Surrogate-model predictions (not calculations):

Calculations on orthorhombic W28Tc4Si7 in Pmm2 with ML-r2SCAN yield a SOC-corrected cohesive energy of 7.07 eV atom⁻¹. Calculations on cubic Hf3Pd in Pm-3m with ML-r2SCAN yield a SOC-corrected cohesive energy of 5.80 eV atom⁻¹. With ML-r2SCAN, we obtain for monoclinic Sc2Zr in C2/c a SOC-corrected cohesive energy of 4.51 eV atom⁻¹. Calculations on rhombohedral RbZn7Pd7TaF48 in R3 with ML-r2SCAN yield a SOC-corrected cohesive energy of 3.44 eV atom⁻¹. Calculations on monoclinic La2SnCl8 in C2/m with ML-r²SCAN+rVV10 yield a SOC-corrected cohesive energy of 4.30 eV atom⁻¹. Calculations on rhombohedral LaAu9In2 in R-3m with ML-r2SCAN yield a SOC-corrected cohesive energy of 3.68 eV atom⁻¹. Calculations on orthorhombic tin selenide (SnSe) in Cmcm with ML-r²SCAN+rVV10 yield a SOC-corrected cohesive energy of 3.37 eV atom⁻¹. With ML-r2SCAN, we obtain for tetragonal LaAu2Ge2 in I4/mmm a SOC-corrected cohesive energy of 4.36 eV atom⁻¹.